compound  method  remark  valence band offset ΔEv (positive if lower in the substrate) [eV]
Al2O3 (01-12) (R-3c)/Cs2GeF6 (111) (Fm-3m) heterojunction  ML-r2SCAN+rVV10 with HSE06 band edges  -  3.47
P-421m BaSe3(100) on Fm-3m SrO(100)  ML-r2SCAN+rVV10 with HSE06 band edges  -  -0.25
BaSiF6 (11-20) (R-3m)/BAs (100) (F-43m) heterojunction  ML-r2SCAN+rVV10 with HSE06 band edges  -  -5.36
TiO2 (100) (P42/mnm)/Cu3TaS4 (100) (P-43m) heterojunction  ML-r2SCAN+rVV10 with HSE06 band edges  -  -2.26
R-3m CaCN2(01-12) on P-3m1 ZrS2(0001)  ML-r2SCAN+rVV10 with HSE06 band edges  -  0.93
I-42d CuAlSe2(110) on Fm-3m CaTe(100)  ML-r2SCAN+rVV10 with HSE06 band edges  -  -0.28
P41212 TeO2(101) on I-42d CuInS2(101)  ML-r2SCAN+rVV10 with HSE06 band edges  -  -1.93
Bi12GeO20 (110) (I23)/Si (110) (Fd-3m) heterojunction  ML-r2SCAN+rVV10 with HSE06 band edges  -  -1.74
GaN (11-20) (P63mc)/Ag2SO4 (001) (Fddd) heterojunction  ML-r2SCAN+rVV10 with HSE06 band edges  -  0.53
Pr2O2Te (102) (I4/mmm)/KZnF3 (100) (Pm-3m) heterojunction, lattice match 2  ML-r2SCAN+rVV10 with HSE06 band edges  4f levels left out  4.30
BAs (110) (F-43m)/Na2O (111) (Fm-3m) heterojunction  ML-r2SCAN+rVV10 with HSE06 band edges  -  0.05
La2O2S (01-11) (P-3m1)/WS2 (0001) (P63/mmc) heterojunction  ML-r2SCAN+rVV10 with HSE06 band edges  -  -0.41
ZrO2 (110) (Pca21)/YScO3 (100) (Pnma) heterojunction  ML-r2SCAN+rVV10 with HSE06 band edges  -  -0.13
InSb (110) (F-43m)/ScCl3 (0001) (R-3) heterojunction  ML-r2SCAN+rVV10 with HSE06 band edges  -  4.14
R-3m RbLaO2(0001) on Pnma YCuS2(100), fit 3  ML-r2SCAN+rVV10 with HSE06 band edges  -  1.78
TbVO4 (100) (I41/amd)/PrCuS2 (001) (P21/c) heterojunction  ML-r2SCAN+rVV10 with HSE06 band edges  4f levels left out  -3.20